# Surrogate-model predictions for known or invented materials (not simulated directly)

ML-r2SCAN gives amorphous In61Si29Fe10 oxide (remark: a learned potential made the glass) a static dielectric constant of 12.1. ML-r2SCAN gives amorphous Mg85Y15 oxide (remark: a learned potential made the glass) a static dielectric constant of 11.8. ML-r2SCAN gives amorphous In46As32Sn22 oxide (remark: a learned potential made the glass) a static dielectric constant of 13.4. ML-r2SCAN gives a-In-Ga-Hf-O (cation ratio In:Ga:Hf = 82:11:7) (remark: a learned potential made the glass) a static dielectric constant of 16.2. ML-r2SCAN gives amorphous strontium silicon oxide (Sr0.61Si0.39O1.39) (remark: a learned potential made the glass) a static dielectric constant of 10.4. ML-r2SCAN predicts that amorphous Y37Hf37Si26 oxide (remark: a learned potential made the glass) has a static dielectric constant of 14.4. ML-r2SCAN gives amorphous As74Sn26 oxide (remark: a learned potential made the glass) a static dielectric constant of 9.4. ML-r2SCAN predicts that amorphous germanium tungsten gallium oxide (Ge0.37W0.33Ga0.3O2.18) (remark: a learned potential made the glass) has a static dielectric constant of 7.6. ML-r2SCAN gives amorphous zinc sodium boron oxide (Zn0.48Na0.27B0.25O0.99) (remark: a learned potential made the glass) a static dielectric constant of 8.7. ML-r2SCAN gives a-Si25.9Sr22.1O8.3N43.7 (remark: a learned potential made the glass) a static dielectric constant of 12.1. ML-r2SCAN predicts that a-Si17.8B9.3Al9.7Zr1.9O47.8N13.5 (remark: a learned potential made the glass) has a static dielectric constant of 6.00. ML-r2SCAN gives amorphous Zr61Y20La19 oxide (remark: a learned potential made the glass) a static dielectric constant of 23.2. ML-r2SCAN gives amorphous tin indium tungsten zinc oxide (Sn0.7In0.19W0.07Zn0.04O1.935) (remark: a learned potential made the glass) a static dielectric constant of 15.1. ML-r2SCAN gives amorphous Hf63Al33Sr4 oxide (remark: a learned potential made the glass) a static dielectric constant of 15.6. ML-r2SCAN gives a-Se-In (43 at.% In, balance Se) (remark: a learned potential made the glass) a static dielectric constant of 18.1. ML-r2SCAN gives a-P32.7Zr1.7O26.2N39.3 (remark: a learned potential made the glass) a static dielectric constant of 7.9.